A fitted model's guesses for known or invented materials (not simulated directly).

- DySbO$_4$ (space group P$\bar{1}$): ML-HSE06 (remark: 4f levels left out) predicted E$_g$ (with SOC) 4.33 eV
- Cu$_2$Si$_2$SeS$_3$ (space group C2): ML-r²SCAN largest shear piezoelectric strain coefficient 2.49 pC/N
- CoNi$_2$S$_4$ (space group Imma): ML-r²SCAN ε$_2$ at 0.75 eV excluding the intraband (Drude) term 28.8
- K$_2$ErTa$_5$O$_{15}$ (space group Ia$\bar{3}$d): ML-r2SCAN shifted to the HSE06 gap Abbe value 26.5
- Li$_2$ZnSiTe$_4$ (space group I$\bar{4}$2m): ML-r2SCAN with spin–orbit coupling spin-orbit-induced spin splitting in the conduction band 0.1 meV
- Ba$_6$TeS$_4$ (space group Cmcm): ML-r2SCAN+rVV10 F$_{vib}$(50 K) 20.3 meV atom⁻¹
- VMn$_2$Ni$_9$ (space group P4/mmm): ML-r²SCAN Pugh ratio (K/G) 1.95
- Ir2CuZn8 (space group Immm): ML-r²SCAN elastic stiffness constant C$_{44}$ 62.4 GPa
- Sm$_2$Co$_2$GeB (space group P4/mmm): ML-r²SCAN dip reflectance 40.2 %
- NbGe2 on β-Ga2O3(001): ML-r2SCAN with HSE06 band edges (remark: this method failed a lab check) E$_F$ − E$_v$ at the interface 3.55 eV
- LuRh$_2$In (space group Fm$\bar{3}$m): ML-r²SCAN electronic DOS at the Fermi energy 0.191 per eV per atom
- MnSnNb$_2$O$_8$ (space group Cmcm): ML-r2SCAN+U site magnetic moment (max.) 4.2 μ_B